Rough figures, taken from calculations and perturbed at random.

Next is fluorine incorporated on the oxygen sublattice in cubic yttrium oxide (Ia-3, No. 206), where approximate HSE06 puts the (+1/−1) level relative to the valence band maximum at 4.90 eV.
According to approximate PBE0, the (−1/−3) level relative to the valence band maximum for a lanthanum vacancy in hexagonal lanthanum oxide (P-3m1, No. 164) (remark: the host may rearrange around v_La(-1)) equals 1.79 eV.
The (+2/+1) level relative to the valence band maximum for interstitial N next to interstitial O in 4H-SiC (P63mc) (remark: N_i–O_i can rearrange into a lower defect; the host may rearrange around N_i–O_i(+1)), according to approximate r²SCAN, is about 0.61 eV.
The entry for the complex formed by nitrogen incorporated on the oxygen sublattice and sulfur incorporated on the oxygen sublattice in monoclinic gallium oxide records the approximate HSE06 (+3/+1) level relative to the valence band maximum as 1.45 eV.
Method: approximate r²SCAN; property: (+1/0) level relative to the valence band maximum; structure: the complex formed by boron incorporated on the silicon sublattice and the hydrogen interstitial in low quartz (silica); value: -0.35 eV.
For the (−3/−4) level relative to the valence band maximum for the complex formed by tantalum incorporated on the hafnium sublattice and an oxygen self-interstitial in monoclinic HZO (HfZrO4) (Pc, No. 7, an ordered alloy) (remark: the host may rearrange around Ta_Hf–O_i(-3); the host may rearrange around Ta_Hf–O_i(-4); some electrons of Ta_Hf–O_i(-4) may be the host's own), the approximate PBE0 value is 5.98 eV.
Next is the complex formed by beryllium incorporated on the indium sublattice and a phosphorus antisite on the indium site in zinc-blende indium phosphide (F-43m, No. 216), where approximate r²SCAN puts the (+1/0) level relative to the valence band maximum at about 0.9 eV.
If you need the (+2/+1) level relative to the valence band maximum for N on C's site next to O on C's site in 3C-SiC (F-43m), approximate HSE06 gives 1.5 eV.
Going by approximate HSE06, the (+4/+2) level relative to the valence band maximum for the complex formed by magnesium incorporated on the hafnium sublattice and sulfur incorporated on the oxygen sublattice in monoclinic hafnium oxide (P2_1/c, No. 14) (remark: Mg_Hf–S_O(+4) may not be converged) should be 1.8 eV.
In this work, the (+2/0) level relative to the valence band maximum for Fe on Ga's site next to S on O's site in beta-Ga2O3 (C2/m) at the approximate HSE06 level is 1.6 eV.
